These calculated values have been blurred a little, so none is exact

approximate HSE predicts that interstitial H (H_i) in alpha-SnO (remark: at or just beyond a band edge in HSE06) has a transition level below conduction band (+1/-1) of 0.1 eV.
approximate HSE gives a defect pair of C at the O position and Mg at the Zr position (C_O–Mg_Zr) in monoclinic ZrO2 (space group P21/c, monoclinic) a transition level below conduction band (+4/+2) of 2.44 eV.
approximate HSE predicts that a defect pair of Al at the Si position and Ga at the Si position (Al_Si–Ga_Si) in α-quartz SiO2 (remark: the host may rearrange around Al_Si–Ga_Si(+1)) has a transition level below conduction band (+1/0) of 7.72 eV.
approximate HSE predicts that a defect pair of F at the O position and F at the O position (F_O–F_O) in monoclinic Ga2O3 (remark: at or just beyond a band edge in HSE06) has a transition level below conduction band (+2/0) of 0.43 eV.
approximate HSE predicts that a defect pair of Ge at the Y position and N at the O position (Ge_Y–N_O) in cubic Y2O3 (space group Ia-3, cubic) (remark: Ge_Y–N_O(+5) may not be converged) has a transition level below conduction band (+5/+4) of 5.3 eV.